According to ML-r2SCAN meta-GGA, Zn2SiO4 (space group I-42d) has an electronic permittivity of 3.20.

According to ML-r2SCAN meta-GGA, Cr1 Mg1 O4 (space group #14) has an electronic permittivity by r2SCAN of 3.39.

At the ML-r2SCAN meta-GGA level, Sr2PdMoO6 (space group C2/m) shows an electronic permittivity of 6.13.

At the ML-HSE06 hybrid DFT level, Ba1 Na1 Nb1 Se4 (space group #11) shows an electronic permittivity of 5.23.

According to ML-HSE06 hybrid DFT, Ca1 F8 Li2 Sn1 (space group #1) has an electronic permittivity of 2.02.

At the ML-HSE06 hybrid DFT level, In1 La4 P8 Tb3 (space group #152) shows an electronic permittivity of 12.8.

At the ML-r2SCAN+U and HSE06 level, CrP3O9 (space group P21/c) shows an electronic permittivity of 2.58.

According to ML-HSE06 hybrid DFT, Ag1 Au3 Co1 O9 Sc2 (space group #15) has an electronic permittivity of 5.88.

According to ML-r2SCAN meta-GGA, Al4 Cd5 In4 S17 (space group #82) has an electronic permittivity by r2SCAN of 5.16.

At the ML-r2SCAN+U and HSE06 level, Cs1 F6 Na1 W1 (space group #163) shows an electronic permittivity of 2.00.

At the ML-r2SCAN meta-GGA level, Sr2Li11YAs6 (space group Pmm2) shows an electronic permittivity of 7.69.

According to ML-r2SCAN meta-GGA, Ba1 Cd1 O4 Zn2 (space group #121) has an electronic permittivity by r2SCAN of 4.62.

According to ML-r2SCAN meta-GGA, C₈H₈OS₂ (space group #2) has an electronic permittivity by r2SCAN of 3.35.

At the ML-HSE06 hybrid DFT level, Mg1 O6 Ta2 (space group #146) shows an electronic permittivity of 4.31.

According to ML-r2SCAN meta-GGA, Ag1 Fr1 O6 P2 (space group #14) has an electronic permittivity by r2SCAN of 2.63.

At the ML-r2SCAN meta-GGA level, Li1 N4 Si3 (space group #15) shows an electronic permittivity by r2SCAN of 4.21.

At the ML-r2SCAN meta-GGA level, Br2 Hg3 Se2 (space group #5) shows an electronic permittivity by r2SCAN of 6.15.

At the ML-r2SCAN meta-GGA level, Mo3 O12 Tm2 (space group #32) shows an electronic permittivity of 3.28.

According to ML-HSE06 hybrid DFT, Hg3 Mg8 Pt1 S12 (space group #1) has an electronic permittivity of 4.92.

At the ML-r2SCAN meta-GGA level, C₈H₆N₂O₃ (space group #14) shows an electronic permittivity by r2SCAN of 3.23.

At the ML-r2SCAN+U level, Li4 Lu2 O5 (space group #65) shows an electronic permittivity of 3.37.

At the ML-HSE06 hybrid DFT level, K1 Lu1 O7 P2 (space group #14) shows an electronic permittivity of 2.41.

According to ML-r2SCAN meta-GGA, C₁₁H₁₂O₇S (space group #11) has an electronic permittivity by r2SCAN of 2.68.

At the ML-HSE06 hybrid DFT level, O6 Ru1 Sc1 Sr2 (space group #12) shows an electronic permittivity of 5.15.